- Nb(110)/MgTa2O6(101) contact: ML-r2SCAN+rVV10 with HSE06 band edges (remark: this method failed a lab check) n-type Schottky barrier height 0.55 eV
- Au(111) contact to ML ZrS2: ML-r2SCAN+rVV10 work of adhesion W_adh for rigid separation 0.62 J m⁻²
- amorphous Zn0.44Sn0.32Si0.15In0.09O1.515: ML-r2SCAN+rVV10 (remark: a learned potential made the glass) energy of formation from the elements -1.90 eV per atom
- Pd(100) on top of BaNb4O6(100): ML-r2SCAN+rVV10 (remark: this method failed a lab check) interfacial work of separation 3.39 J m⁻²
- CaHfO3/NaSbO3 heterojunction, pseudomorphic on LSAT(001): an ML model of a dielectric-dependent hybrid+SOC (remark: this method failed a lab check) conduction band discontinuity ΔEc (positive if higher in NaSbO3) -3.74 eV
- face-centered cubic palladium, dilute limit of Ti doping: ML-r2SCAN meta-GGA dissolution energy from the elemental solute -3.23 eV
- Si(NH3)2F4 (space group P21/c): ML-r2SCAN+rVV10 ΔHf -1.64 eV per atom
- Al3As4In (space group P-43m, cubic), Mg replacing In: ML-r2SCAN with HSE06 band edges (remark: further charges may be stable) (0/−) defect level above the top of the valence band 0.08 eV
- N8O6P6Yb3 (space group R3, rhombohedral): ML-DFT (PBEsol) bulk modulus B0 82 GPa
- Ba3InO9Zr2 (space group P-3m1, trigonal), neutral O vacancy, O-rich limit: ML-r2SCAN+U formation enthalpy -0.08 eV
- amorphous ZrO2 covered by SiZn, with 4.5 interfacial O atoms per nm²: ML-r2SCAN meta-GGA (remark: a learned potential made the glass) work of adhesion Wad for rigid separation 3.03 J m⁻²
- Cu(110) contact to ML WSSe (S side down): ML-r2SCAN+rVV10 work of adhesion W_adh for rigid separation 1.00 J m⁻²